Machine-learning estimates, not calculations

When N on C's site next to interstitial Fe in C (Fd-3m) is calculated with surrogate HSE06, the E_bind (N_{C}⁺¹ + Feᵢ⁺¹ → (N_{C}–Feᵢ)⁺², isolated defects minus complex) is -0.47 eV.
When Ru migration by the interstitial mechanism in BN (P63/mmc) (hexagonal, charge +1) is calculated with ML-HSE06, the migration barrier is 0.6 eV.
We ran estimated HSE06 on the (Y_{Ga} + O_{N}) complex in GaN and found that its E_bind (EF at the CBM, isolated defects minus complex) is 0.45 eV.
When a vacancy of Zr next to interstitial F in HfZrO4 (Pc) (an ordered alloy) is calculated with ML-predicted HSE06 (remark: shallow levels aren't counted), the ε(0/−1) − Ev is 1.07 eV.
We ran ML-estimated HSE06 on the (Liᵢ + P_{Si}) complex in Si and found that its E_bind (EF at the CBM, isolated defects minus complex) is -0.01 eV.
When In on Hf's site next to Y on Hf's site in HfO2 (Pca21) is calculated with ML-predicted HSE06, the E_bind (In_{Hf}⁺¹ + Y_{Hf}⁺¹ → (In_{Hf}–Y_{Hf})⁺², isolated defects minus complex) is 0.66 eV.
When migration of the scandium interstitial in bulk 2H-MoS₂ (q=+3) is calculated with surrogate r²SCAN, the migration barrier is 1.28 eV.
We ran estimated HSE06 on silicon-site vanadium paired with silicon-site gold in 4H-SiC and found that its E_bind (Au_{Si}⁻² + vanadium_{Si}⁻¹ → (Au_{Si}–vanadium_{Si})⁻³, isolated defects minus complex) is -0.11 eV.
We ran ML-predicted HSE06 on the (Zn_{Ge} + In_{Ge}) complex in Ge and found that its E_bind (In_{Ge}⁻¹ + Zn_{Ge}⁻² + 2 h⁺ → (In_{Ge}–Zn_{Ge})⁻¹, isolated defects minus complex) is 0.06 eV.
We ran ML-predicted HSE06 on the (Hᵢ + Fe_{Al}) complex in AlN and found that its E_bind (EF at midgap, isolated defects minus complex) is 1.08 eV.
We ran ML-predicted HSE06 on the (Sᵢ + Ti_{W}) complex in tungstenite (WS₂) (P6₃/mmc, hexagonal) and found that its E_bind (Ti_{W}⁰ + Sᵢ⁰ → (Ti_{W}–Sᵢ)⁰, isolated defects minus complex) is 0.71 eV.
We ran ML-estimated HSE06 on the (Mg_{Sn} + Ag_{Sn}) complex in tetragonal rutile SnO₂ and found that its E_bind (Ag_{Sn}⁻² + Mg_{Sn}⁻² → (Ag_{Sn}–Mg_{Sn})⁻⁴, isolated defects minus complex) is -1 eV.
When As on O's site next to P on Si's site in alpha-quartz SiO2 (P3221) is calculated with estimated HSE06 (remark: shallow levels aren't counted), the Ec − ε(+2/+1) is 6.4 eV.
When the (Cuᵢ + Li_{Mg}) complex in MgO is calculated with estimated HSE06, the E_bind (neutral defects, isolated defects minus complex) is 6.57 eV.
When Ta on Si's site next to interstitial H in zinc-blende SiGe (F-43m) (an ordered alloy) is calculated with estimated HSE06, the E_bind (Ta_{Si}⁰ + Hᵢ⁻¹ → (Ta_{Si}–Hᵢ)⁻¹, isolated defects minus complex) is 0.55 eV.
When the (Niᵢ + Crᵢ) complex in ZnO is calculated with estimated HSE06, the E_bind (EF at the CBM, isolated defects minus complex) is 0.44 eV.